However they are worded, all statements below give machine-learned estimates of the named method's results, not calculations or measurements. Some random noise has been added.

The ML-predicted HSE06 value of the association energy (energy released on pairing, with all species neutral) for SiGe, ordered as zinc blende (the real alloy is random) containing substitutional Al on the Ge site and Sr substituting for Si as nearest neighbours is 1.0 eV.
[ML-predicted HSE06] The defect-pair binding energy (all species neutral, positive for attraction) for substitutional Br on the Si site and the Pd interstitial in adjacent positions in the SiGe (F-43m) lattice is 1.85 eV.
ML-predicted HSE06 puts the binding energy (drop in energy from two distant neutral defects to one neutral pair) for the 1NN complex of the Sn-on-Te substitution with O substituting for Mo in monolayer MoTe2 at 1.3 eV.
Estimated separation energy per unit area (after relaxation, impurity kept on the side that minimizes the energy) for O-ended PdCoO2(0001) (delafossite structure) coated with Fe(110), with 10.2 atoms/nm² of Cl at the boundary (remark: not checked against measurements) (ML-predicted r2SCAN): about 0.15 J/m2.
The table lists the ML-predicted HSE06 pair binding energy (neutral charge states, negative if unbound) for Ni occupying one Al site and P on the Al sublattice side by side in AlAs as 1.1 eV.
The ML-predicted r2SCAN interface segregation energy (lowest-energy interface site minus semiconductor bulk site) for Ta at an interstitial site in the interfacial region of amorphous Al0.6Nd0.4O1.5/Si(001) (remark: an idealized interface; a learned potential made the glass) is about -0.11 eV.
Estimated interstitial binding energy (relative to the existing neutral cluster and a distant neutral interstitial, positive if bound) for an interstitial Ag atom attached to a complex of one vacancy and two C on adjoining lattice sites in silicon (ML-predicted HSE06): 4.4 eV.
